These calculated values have been blurred a little, so none is exact

When a La–Ta defect pair (La_Hf–Ta_Hf) in ferroelectric orthorhombic HfO2 is calculated with approximate HSE06 hybrid DFT (remark: some electrons of La_Hf–Ta_Hf(-5) may be the host's own; La_Hf–Ta_Hf(-5) may not be converged; some electrons of La_Hf–Ta_Hf(-6) may be the host's own; La_Hf–Ta_Hf(-6) may not be converged), the charge-state transition level (-5/-6) referenced to the VBM is 5.71 eV.

When a C–N defect pair (C_Si–N_i) in 4H-SiC is calculated with approximate HSE06 hybrid DFT (remark: C_Si–N_i(0) can rearrange into a lower defect; C_Si–N_i(-1) can rearrange into a lower defect; C_Si–N_i can rearrange into a lower defect), the charge-state transition level (0/-1) referenced to the VBM is 2.32 eV.

When Sr on Hf's site next to Ti on Hf's site in HfZrO4 in Pc (an ordered alloy) is calculated with approximate HSE06 hybrid DFT, the charge-state transition level (-2/-3) referenced to the VBM is 4.18 eV.

We ran approximate HSE06 hybrid DFT on C on O's site next to Ca on Al's site in α-Al2O3 in R-3c (remark: C_O–Ca_Al(-3) has rearranged away from the named sites) and found that its charge-state transition level (-2/-3) referenced to the VBM is 5.25 eV.